Rough figures, taken from calculations and perturbed at random.

The value we adopt for the approximate HSE metastable (+/0) thermodynamic transition level above the valence band edge of the (F_O–F_O) defect complex in zircon-type ZrSiO4 (remark: F_O–F_O(0) has rearranged away from the named sites; the host may rearrange around F_O–F_O(0)) is about 4.64 eV.
For In0.6875Al0.3125As0.1875P0.8125/InP, (001) orientation, at the in-plane lattice constant of InP, the conduction-band edge of InP above that of In0.6875Al0.3125As0.1875P0.8125 expected from approximate HSE06 + spin-orbit coupling is -0.30 eV.
The value we adopt for the approximate r²SCAN minimum computed energy of the pair at 4.56 Å relative to the pair at its shortest separation (total charge +2) of the (Al_Zn–Ga_Zn) defect complex in zinc(II) oxide is -0.30 eV.
In this work, the impurity segregation energy (interface minus bulk AlN) for substitutional P on the N site at the AlN/GaN(0001) interface (0.71×10¹⁴ per cm²) at the approximate r²SCAN level is about -1.34 eV.
The predicted work of separation (WoS) for cubic C(110) covered by monoclinic TaTe2(20-1) (remark: this method failed a lab check: work of separation), using approximate r²SCAN+rVV10, is about 1.06 J/m^2.
